According to ML-r²SCANh, monoclinic Si15As16P5H3S21 (P2/m) has a static dielectric constant κ of 6.2.